Approximate values from a learned model for possibly hypothetical materials (not simulated directly).

monoclinic Ni3MoAs3 [#12] by ML-r2SCAN+rVV10 => bulk modulus B0 164 GPa
hexagonal BiAl5Sr5 [#187], (10-11) surface by ML-r2SCAN => surface energy γ 0.7 J/m^2
a-SiSnOx (Si:Sn = 69:31) by ML-r2SCAN+rVV10 (remark: a learned potential made the glass) => Young's modulus 69 GPa
interface between AuPb and a-Al2O3, interfacial oxygen 2 nm⁻² by ML-r2SCAN (remark: a learned potential made the glass) => unrelaxed W_sep 1.3 J/m^2
Au (gold), isolated Se solute atom by ML-r2SCAN => solution enthalpy referenced to the pure solute element 1.0 eV
orthorhombic BiSb3O6 [#46], O_i, growth conditions most conducive to defect formation by ML-r2SCAN with HSE06 band edges (remark: further charges may be stable) => midgap formation energy 0.7 eV
monoclinic C20H15NSe [#4] by ML-r2SCAN+rVV10 => CBM effective mass 6 m0
interface between V3Zr and a-HfO2 by ML-r2SCAN (remark: a learned potential made the glass) => unrelaxed W_sep 3.7 J/m^2
LiF (100) on an anti-K2NiF4-type Ba4Bi2O (001) substrate by ML-r2SCAN+rVV10 (remark: this method failed a lab check) => interface separation energy 0.3 J/m^2
amorphous tungsten silicon hafnium oxynitride (W0.72Si0.21Hf0.07O1.088N1.088) by ML-r2SCAN+rVV10 (remark: a learned potential made the glass) => dens. 7.5 g/cm3
Zr/AlGaN2 (000-1) Schottky junction by ML-r2SCAN with HSE06 band edges (remark: this method failed a lab check) => Schottky barrier height for electrons 0.9 eV
a-Ti0.4La0.38Zr0.22Ox by ML-r2SCAN+rVV10 (remark: a learned potential made the glass) => Young's modulus 104 GPa
monoclinic AlCu2La2 [#15], V_La^{0}, La-rich by ML-r2SCAN => formation energy E_f 2.1 eV
P63/mmc K3P(0001) on Cmcm Ta3N5(001) by ML-r2SCAN+rVV10 with HSE06 band edges => valence-band edge of K3P above that of Ta3N5 1.0 eV
Sr2Mg5Pd4 [Immm] by ML-r2SCAN => estimated band-gap energy 0.0 eV
TiS2 (0001) on a cubic TaN (100) substrate by ML-r2SCAN+rVV10 (remark: this method failed a lab check) => interface separation energy 1.7 J/m^2
tetragonal ZnEuK2Sb2 [#115] by ML-HSE06 => estimated band-gap energy 1.0 eV
Fm-3m TbAs(100) on P3121 BaZnO2(10-12), fit 2 by ML-r2SCAN+rVV10 with HSE06 band edges (remark: this method failed a lab check; 4f levels left out) => Schottky barrier height for electrons 1.1 eV
Sr0.5Ca0.5ZrO3/LaScO3 on Ba0.5Sr0.5HfO3(001) by an ML model of a dielectric-dependent hybrid + SOC (remark: this method failed a lab check) => conduction-band edge of LaScO3 above that of Sr0.5Ca0.5ZrO3 0.7 eV
NiGe (101)/CaTiO3 (010) contact by ML-r2SCAN+rVV10 with HSE06 band edges (remark: this method failed a lab check) => Schottky barrier height for electrons 0.6 eV
Rh2InP2 [I4/mmm] by ML-r2SCAN+rVV10 => bulk modulus B0 104 GPa
Bi2WO6 [Pca21], Sn on Bi's site, in the growth that favours it most by ML-r2SCAN with HSE06 band edges (remark: further charges may be stable) => midgap formation energy 1.0 eV
monoclinic Sn17Hf35Rb [#10] by ML-r2SCAN+rVV10 => bulk modulus B0 81 GPa
Ti2InN (0001) on a SiO2 (001) [P4_32_12] substrate by ML-r2SCAN+rVV10 (remark: this method failed a lab check) => interface separation energy 3.2 J/m^2